Machine-learning estimates, not calculations

Q: What does surrogate r2SCAN+rVV10 give for rhombohedral NaRhO₂(101̄4) on a monoclinic AlNbO₄(110) substrate?
A: The work per unit area to separate the interface into two free surfaces is 1.25 J/m^2.

Q: What does surrogate r2SCAN+rVV10 give for orthorhombic SrNbO₃(100) on a tetragonal CuAl₂(101) substrate?
A: The work per unit area to separate the interface into two free surfaces is 1.85 J/m^2.